Estimated by a model fitted to DFT

Q: What does ML-estimated r²SCAN+rVV10 give for Fm-3m NbN(100) on C2/c Cu6Sn5(110)?
A: The work of separation W_sep is 1.4 J/m².

Task: estimate the ML-estimated r²SCAN+rVV10 result for a hexagonal Re(10-10)/antifluorite Ir2P(100) stack.
Answer: work of separation W_sep 6.4 J/m²

Task: estimate the ML-estimated r²SCAN+rVV10 result for a NaCl-type InTe(111)/orthorhombic SnS(100) stack (remark: this method failed a lab check: work of separation).
Answer: work of separation W_sep 0.4 J/m²

Q: What does ML-estimated r²SCAN+rVV10 give for a body-centered cubic Na(100)/CrSi2-type NbGe2(0001) stack?
A: The work of separation W_sep is 1 J/m².

Q: What does ML-estimated r²SCAN+rVV10 give for a trigonal MgI2(01-11)/cubic Ge(100) stack?
A: The work of separation W_sep is 0.5 J/m².

Q: What does ML-estimated r²SCAN+rVV10 give for an orthorhombic HfSi(001)/α-Co2Si(100) stack?
A: The work of separation W_sep is 5 J/m².

Q: What does ML-estimated r²SCAN+rVV10 give for a B35 CoSn(10-10)/hexagonal BN(0001) stack (remark: this method failed a lab check: work of separation)?
A: The work of separation W_sep is 0.5 J/m².

Q: What does ML-estimated r²SCAN+rVV10 give for a TiO2(101) (I4_1/amd)/rhombohedral RbHoO2(10-14) stack?
A: The work of separation W_sep is 1 J/m².